compound; space group; system; theory; E_f (close antisite pair) [eV]
orthorhombic BaBi2S4; Pnma, no. 62; Bi–Ba antisite pair, charge: 0; ML-DFT (r2SCAN); 1.05
Mg2YGaTe5; Cmc21; Mg and Y on each other's sites, charge: 0; ML-r2SCAN+rVV10; 0.40
TaCoAs; Pnma; Co and Ta on each other's sites, charge: 0; ML-DFT (r2SCAN); 2.05
orthorhombic Sr2PaO4; Pbam, no. 55; Sr–Pa antisite pair, charge: 0; ML-DFT (r2SCAN); 2.24